Machine-learning estimates for known or invented materials (not calculations):

With ML-DFT (r2SCAN), we obtain for V5Mo4Pd(001) surface in P4/mmm a scalar surface stress ½ Tr f (positive if tensile) of 2.11 N/m.

With ML-DFT (r2SCAN), we obtain for Ti2MoSn(001) surface in P4/mmm a scalar surface stress ½ Tr f (positive if tensile) of 3.20 N/m.